Estimates, from a fitted model

# ML-estimated band gap [eV]; ML-estimated dielectric constant ε_∞; ML-estimated mean atomic volume [Å³]
Li1.94Na0.06O2 = 3.09 2.78 8.53
GdTlSe2 = 1.61 8.1 29.0
Sr3CuCO6 = 2.35 3.61 13.68
Yb0.85Sm0.15Bi2ClO4 = 2.21 4.91 16.34
LiSm(OS3)2 = 2.57 4.61 20.7
Mn2WCl2O3 = 3.33 3.96 17.05
IrAs1.9P0.1 = 1.05 18.1 17.18
SmAg1.75Sb5.73In0.02Se11 = 0.81 15.2 26.4
GaAs0.8Bi0.2 = 0.50 13.9 24.2
Cs2SnGeCl6 = 2.77 3.88 32.9
Sm2Tl3Sb3O9 = 2.55 5.1 18.60
Ba1.464Sr0.3H2.529I = 3.07 4.33 23.6
CsSbP2Se6 = 2.10 6.6 29.4
Rb2Sn0.93In0.2I5.8 = 1.20 4.70 43.3
InTe3Se4I3Br4 = 1.56 6.9 33.9
BiNb0.98Sb0.02O4 = 3.13 5.8 13.68
CsTlHgSe3 = 1.69 6.3 32.9
Na0.09Ag0.91InS2 (I-42d) = 2.00 6.0 23.9
Cd0.19Hg0.81Se = 0.52 10.5 28.3
Co4P2S9 = 1.75 7.5 18.28
AuHO2 = 2.11 5.2 11.21
K0.24Na2.76ScI6 = 2.78 3.57 38.2
Cd0.89In0.11S = 2.45 5.3 25.0
K7Ta0.8Nb0.2As4 = 1.24 5.4 33.9
Ba2NiMo2V4O19 = 1.90 4.33 13.77
EuAsSe3 = 1.05 10.5 25.7
CsScSe2 = 2.38 5.7 29.1
La0.42Y0.58H3 = 2.27 7.6 10.30
TlTeCl3 = 2.26 4.65 30.0
HfGeS4 (Cmc21) = 2.22 6.4 21.9
Ba0.999Bi0.001ClBr = 6.81 3.21 31.3
Cu2WS3.92Se0.08 = 2.12 6.2 21.8